Task: estimate the ML-r²SCAN result for Ba4Sr3Ca (I4/mmm).
Answer: rigidity modulus 6 GPa

Q: What does ML-r²SCAN give for Ca2Pt3Ir (R-3m)?
A: The rigidity modulus is 69 GPa.

Task: estimate the ML-r2SCAN+U result for SnV₂O₆ (P321).
Answer: rigidity modulus 102 GPa

Q: What does ML-r²SCAN give for La3TaGa5Pd4 (Amm2)?
A: The rigidity modulus is 35 GPa.